{"formula": "amorphous Si80Sr12Y8 oxide", "xc": "ML-r2SCAN meta-GGA", "remark": "a learned potential made the glass", "formation energy [eV/atom]": -3.04}
{"formula": "intermetallic La3Ru4Ga2", "sg": "C2/m", "xc": "ML-r2SCAN meta-GGA", "plasma frequency [eV]": 2.61}
{"formula": "intermetallic ZnCoAl4", "sg": "F222", "xc": "ML-r2SCAN meta-GGA", "formation energy [eV/atom]": -0.17}
{"formula": "RaBi6V4O20 (radium bismuth vanadium oxide)", "sg": "P-1", "case": "(001) facet", "xc": "ML-r2SCAN meta-GGA", "ionization energy [eV]": 6.16}
{"formula": "FeCo2C", "sg": "Pnma", "case": "(110) surface", "xc": "ML-r2SCAN meta-GGA", "adsorption energy of H by r2SCAN [eV]": -0.68}
{"formula": "La2O2Zn", "sg": "P4/mbm", "xc": "ML-r2SCAN meta-GGA", "shear modulus [GPa]": 32.6}
{"formula": "ScPt deposited on a-HfO2", "xc": "ML-r2SCAN meta-GGA", "remark": "a learned potential made the glass; this method failed a lab check", "effective work function [eV]": 3.55}
{"formula": "Mo3FeC3 (molybdenum iron carbide)", "sg": "Pmm2", "xc": "ML-r2SCAN meta-GGA", "estimated band gap [eV]": 0.00}
{"formula": "ZnCu2GeSe2Te2", "sg": "Pmn21", "case": "Al_Zn, under the most favorable growth conditions for the defect", "xc": "ML-r2SCAN with HSE06 band edges", "remark": "further charges may be stable", "formation energy with Fermi level in mid gap [eV]": 0.65}
{"formula": "Sr3Si2O7", "sg": "I4/mmm", "xc": "ML-r2SCAN meta-GGA", "electronic permittivity": 3.52}
{"formula": "melt-quenched amorphous Ag0.5Ge0.35Te0.15", "xc": "ML-r2SCAN+rVV10", "remark": "a learned potential made the glass", "Young's modulus [GPa]": 46.9}
{"formula": "P63/mmc Be(10-10) on Pnma BiCuS2(001)", "xc": "ML-r2SCAN+rVV10 with HSE06 band edges", "remark": "this method failed a lab check", "electron barrier [eV]": 0.06}